{"compound": "WPd", "space_group": "#51", "method": "ML-DFT-r2SCAN", "predicted VBM–CBM gap [eV]": 0.0}
{"compound": "bilayer of NiOI2", "method": "ML-r2SCAN+rVV10", "remark": "this method failed a lab check", "separation work [J/m²]": 0.27}
{"compound": "magnesium titanate", "space_group": "#148", "system": "magnesium vacancy migration, ion charge: 2, path: the easiest", "method": "ML-r2SCAN on a learned potential's paths", "migration barrier Em [eV]": 1.2}
{"compound": "Ba3SrPt2O9", "space_group": "#164", "method": "ML-DFT-HSE06", "predicted VBM–CBM gap [eV]": 0.0}
{"compound": "KZnSbTe3", "space_group": "#1", "system": "(0 2 1) surface, from the bulk band edges", "method": "ML-DFT-r2SCAN", "VBM depth below vacuum [eV]": 5.0}
{"compound": "a-Te-Si-O (cation ratio Te:Si = 55:45)", "method": "ML-r2SCAN+rVV10", "remark": "a learned potential made the glass", "E_form [eV atom⁻¹]": -1.9}
{"compound": "β-AlIn0.25Ga0.75O3–β-Al1.25In0.5Ga0.25O3 heterointerface grown on β-AlGaO3(−201)", "method": "an ML model of a dielectric-dependent hybrid + SOC", "remark": "this method failed a lab check", "Ec(β-Al1.25In0.5Ga0.25O3) - Ec(β-AlIn0.25Ga0.75O3) [eV]": -0.1}
{"compound": "CdSTe (Te fraction 0.3125)–ZnSSe (Se fraction 0.5) heterointerface grown on GaAs(001)", "method": "ML-HSE06 + SOC", "remark": "this method failed a lab check", "Ec(ZnS0.5Se0.5) - Ec(CdS0.6875Te0.3125) [eV]": 0.8}